Please note that all values here are machine-learned estimates of the indicated method's results, not actual calculations or measurements. Some random noise has been added.

Estimated r2SCAN+rVV10 | a layer of Hf(0001) on a substrate of baddeleyite-type HfO2(111) with H at a coverage of 0.89 ML sandwiched between them (remark: this method failed a lab check: a work of adhesion's change between two substrates) | film-substrate work of separation (including relaxation, with the impurity remaining on the surface where it is more stable) | 1.6 J/m2
Q: What is the estimated r2SCAN+rVV10 interfacial work of separation (both surfaces relaxed, impurity retained by the one that binds it more strongly) for Pd(001)/Sr-ended orthorhombic perovskite-type SrSnO3(010) with N at an areal density of 3.1 nm^-2 between film and substrate (remark: this method failed a lab check: a work of adhesion's change between two substrates)? A: about 0.94 J/m2.
Property: relaxed separation work; system: an overlayer of Ni(111) on Ta-ended TaN(0001) (ε-TaN structure) with C at an areal density of 2.9 nm^-2 at the buried interface (remark: not checked against measurements); estimated r2SCAN value: 5.5 J/m².
The relaxed film-substrate work of separation obtained with estimated r2SCAN for TiN(001)/La-ended X1 oxyorthosilicate-type La2SiO5(010) with 9.7e14 atoms/cm² of O between film and substrate (remark: not checked against measurements) is 1.33 J/m².
If estimated r2SCAN+rVV10 is used for the interface between Cu(001) and W5Si3-type W5Si3(101) containing B at 3.9 atoms per nm² (remark: this method has passed no lab check, and failed one on pairs that react), the resulting interfacial work of separation is 3.9 J/m².
Estimated r2SCAN separation energy per unit area (after relaxation, impurity kept on the side that minimizes the energy) for a film of Re(0001) on La2SiO5(-101) (X1 oxyorthosilicate structure) with 12.4 F atoms per square nanometre at the interface (remark: not checked against measurements): 1.1 J/m².
According to estimated r2SCAN, the relaxed separation energy per unit area for a layer of La(111) on a substrate of B-ended ZrB2(0001) (aluminium diboride structure) with an amount of F equivalent to 0.57 ML sandwiched between them (remark: not checked against measurements) equals about 3.58 J/m2.
The relaxed adhesion energy (work per area to split the interface, minimized over which surface keeps the impurity) that estimated r2SCAN assigns to an overlayer of Ru(0001) on In2O3(0001) (corundum structure) with F at 2/3 monolayer coverage at the buried interface (remark: not checked against measurements) is 0.22 J/m2.
The relaxed work of adhesion obtained with estimated r2SCAN+rVV10 for Au(001) bonded to anti-CdI2-type Nb2C(01-12) with S at a dose of 1.2e15 cm^-2 in between (remark: this method has passed no lab check, and failed one on pairs that react) is 0.74 J/m2.
For the relaxed work of separation (cost per unit area of detaching the film, with the impurity on the more favourable face) for Nb(110) on ζ-Fe2N-type V2C(111) with 1.2e15 Al atoms per square centimetre trapped beneath the film (remark: this method has passed no lab check, and failed one on pairs that react), the estimated r2SCAN+rVV10 value is 3.62 J/m².
System: rutile-type TiO2(110) coated with Pt(111), with 1/2 ML of Mg at the boundary (remark: not checked against measurements); functional: estimated r2SCAN; work of separation (relaxed, with the impurity staying on whichever surface gives the lower energy): about 2.4 J/m2.
Note that the estimated r2SCAN separation energy per unit area (after relaxation, impurity kept on the side that minimizes the energy) for Cu(111) in contact with Hf-ended aluminium diboride-type HfB2(0001) across an interface containing 7.8e14 atoms/cm² of Cl (remark: not checked against measurements) is about 0.19 J/m².
Applied to a layer of Rh(111) on a substrate of O-ended PdCoO2(0001) (delafossite structure) with an amount of B equivalent to 0.86 ML sandwiched between them (remark: this method has passed no lab check, and failed one on pairs that react), estimated r2SCAN+rVV10 gives the work of adhesion (energy per area to part the interface into relaxed surfaces, leaving the impurity where the energy is lower) as about 4.6 J/m².
At the estimated r2SCAN level, the relaxed separation work for an overlayer of Sn(100) on CoSi2(110) (fluorite structure) with 1 ML of C at the buried interface (remark: not checked against measurements) is about 0.6 J/m².
